ML estimates for materials that may not exist (not first-principles results)

compound  functional  density [g cm⁻³]
glassy Ge₀.₁₄Si₀.₂₆S₀.₆  an ML model of a learned potential  2.0